Surrogate-model predictions

estimated HSE gives the Ag–As complex (AgZn–AsO) in InGaZnO4 (indium gallium zinc oxide) (P2/m) (modeled as an ordered alloy) a binding energy for Ag_Zn^- + As_O^0 -> (Ag_Zn-As_O)^- (positive if bound) of 0.35 eV.
ML-estimated HSE predicts that Fe on In's site next to N on P's site in zinc-blende InP (F-43m) has a binding energy for E_F at midgap (positive if bound) of 0.12 eV.